ML-r2SCAN+rVV10 gives MoB(112) (α-MoB structure) with a Ce(001) overlayer (remark: this method failed a lab check) a W_sep of 3.5 J/m².

ML-DD-RSH-CAM predicts that a Mn substitutional on Sn (MnSn) in Mg2SnGeP4 (#82) (remark: further charges may be stable) has an E(0/−1) - E_VBM of 0.7 eV.

ML-r²SCAN predicts that NbON (#29) has a formation energy per atom of -1.9 eV atom⁻¹.

ML-r²SCAN gives Nd3Ni2Ga3 (#63) a formation energy per atom of -0.6 eV atom⁻¹.

ML-r2SCAN+D3 predicts that a-As22Sn17Si9Se52 (remark: a learned potential made the glass) has a formation energy of -0.2 eV atom⁻¹.

ML-HSE06 predicts that Mg on Y's site in Y2(CO3)3 (I213) (remark: further charges may be stable) has an E(0/−1) - E_VBM of 1.2 eV.

ML-r2SCAN+rVV10 gives amorphous 85.2Al2O3–14.8PbO (mol%) (remark: a learned potential made the glass) a formation energy of -3.1 eV atom⁻¹.

ML-PBE0 predicts that aragonite-type SmBO3 has a static dielectric constant of 12.